## ZrHfGeN4 (space group C222)
ML-r2SCAN results
conduction-band effective mass: 0.39 m_0

## cubic C (100)/MoO3 (100)
ML-r2SCAN+rVV10 with HSE06 band edges results
ΔEv (C relative to MoO3): 1.62 eV

## Sr2GeTe4 (space group I-42m), evaluated at temperature T = 300 K
ML-r2SCAN+rVV10 results
monoisotopic lattice thermal conductivity: 0.45 W m⁻¹ K⁻¹

## SnAg2BaGe (space group P4/nmm)
ML-r2SCAN results
plasma energy: 4.83 eV

## Sc2BaTeSe3 (space group Cmcm)
ML-r2SCAN and r2SCAN+rVV10 results
optical permittivity ε_opt: 7.81

## HfMo2O8 (hafnium molybdate) (space group R-3m)
ML-r2SCAN results
isotopically pure average lattice thermal conductivity at 300 K (r2SCAN, BTE): 1.87 W m⁻¹ K⁻¹

## Sn4NbRb4S8 (space group Cmce)
ML-r2SCAN+rVV10 results
predicted band gap: 0.35 eV

## Tl3S2F5 (space group Pnma)
ML-r2SCAN results
effective mass of holes: 1.89 m_0